* Pm-3m CsPbF3(110) on F-43m GaN(100): ML-r²SCAN+rVV10 (remark: this method failed a lab check) work of separation per unit area 1.75 J/m2
* NaBaTeBr(102) surface (P4/nmm, No. 129): ML-r²SCAN valence band maximum below the vacuum level 4.63 eV
* monolayer SnSe on RuO2(110): ML-r²SCAN+rVV10 unrelaxed work of separation W_sep 1.81 J/m2
* LaV2BO8 (I4_1/amd, No. 141): ML-HSE06 electronic dielectric constant 3.65
* Zr2Sn2Ge2B3 (P2/m, No. 10): ML-PBEsol resistivity ρ at 300 K 16.7 μΩ·cm
* Sc2CrGe (Amm2, No. 38): ML-r²SCAN+rVV10 shear modulus G 51 GPa
* Cs2KYCl6 (P2_1/c, No. 14): ML-r²SCAN+rVV10 electron effective mass 3.8 m₀
* La2TiNbN5 (Cmce, No. 64): ML-r²SCAN compression modulus 173 GPa
* Re(0001) on LaOBr(001) (matlockite structure): ML-r²SCAN+rVV10 with HSE06 band edges n-type Schottky barrier 1.42 eV
* a-LaFeB (atomic ratio La:Fe:B = 47:10:43): ML-r²SCAN (remark: a learned potential made the glass) per-atom formation energy -0.16 eV atom⁻¹
* CaRh3Ga2 (P6/mmm): ML-r²SCAN (remark: without LO-TO splitting) maximum zone-center phonon frequency (no LO-TO splitting) 291 cm-1
* FeTaSiP metallic glass (atomic ratio Fe:Ta:Si:P = 58:9:11:22): ML-r²SCAN (remark: a learned potential made the glass; the modulus is about 15% above a fully relaxed glass's) Young's modulus E 159 GPa
* AlTeBr(100) surface (P2_1/c, No. 14): ML-r²SCAN+rVV10 valence band maximum below the vacuum level 6.59 eV
* amorphous Ge15As21Se17Te47: ML-r²SCAN (remark: a learned potential made the glass) static k value 18.5
* Ni(001) on MoB(110) (α-MoB structure): ML-r²SCAN+rVV10 (remark: this method failed a lab check) interface separation energy 4.44 J/m2
* amorphous Y89H11 at 3.035 g/cm³: ML-r²SCAN+rVV10 (remark: a learned potential made the glass) per-atom formation energy 0.07 eV atom⁻¹